* Tl2MgCoO6 [Imm2]: ML-r²SCAN+U effective mass of electrons 0.61 m0
* amorphous Zn52Y48 oxide: ML-r²SCAN+rVV10 (remark: a learned potential made the glass) modulus of elasticity in tension 99 GPa
* glassy Y4Te60Se36: ML-r²SCAN+rVV10 (remark: a learned potential made the glass) modulus of elasticity in tension 18.5 GPa
* amorphous La50Hf37Nb13 oxide: ML-r²SCAN with HSE06's shift (remark: a learned potential made the glass; this method failed a lab check) predicted E_Tauc 4.75 eV
* glassy Ta0.93Al0.07O1.649N0.521: ML-r²SCAN with HSE06's shift (remark: a learned potential made the glass; this method failed a lab check) predicted E_Tauc 3.64 eV
* RbZnGe2F11 [Cmc21]: ML-r2SCAN meta-GGA effective mass of electrons 0.62 m0
* Ta5Si3 on α-Ga2O3(0001): ML-r²SCAN with HSE06 band edges (remark: this method failed a lab check) ΦBn 0.51 eV
* Ccce AuSn4(110) on P21212 As2SO6(001): ML-r²SCAN+rVV10 with HSE06 band edges (remark: this method failed a lab check) ΦBn 2.02 eV
* 6H-SiC(000-1) contacted by Ni2Ge: ML-r2SCAN meta-GGA energy per unit interface area 1.43 J m⁻²
* amorphous Te47K20P19Na14 oxide: ML-r²SCAN+rVV10 (remark: a learned potential made the glass) modulus of elasticity in tension 32.6 GPa
* orthorhombic BiGaO3(100) covered by cubic Pt(100): ML-r²SCAN+rVV10 with HSE06 band edges (remark: this method failed a lab check) ΦBn 1.05 eV
* (Sm,Zr)Ox-inserted amorphous SiO2/HfO2 (inserted cations: 75% Sm, 25% Zr): ML-r2SCAN meta-GGA (remark: a learned potential made the glass; this method failed a lab check; the HfO2 is largely crystalline) Vth change -0.396 V
* glassy 96Ga2O3-4Sc2O3 (mol%): ML-r2SCAN meta-GGA (remark: a learned potential made the glass) formation energy per atom (ΔEf) -2.29 eV atom⁻¹
* glassy Si0.82Ti0.18O1.021N0.653: ML-r2SCAN meta-GGA (remark: a learned potential made the glass) formation energy per atom (ΔEf) -2.13 eV atom⁻¹
* ZrNb3Se6 (zirconium niobium selenide) [P6322], neutral niobium monovacancy (V_Nb), Nb-rich conditions: ML-r2SCAN meta-GGA E_f 3.33 eV
* glassy Ge11Si14Sb7Se38Te30: ML-HSE06 hybrid DFT (remark: a learned potential made the glass) predicted bandgap energy with band tails omitted 1.86 eV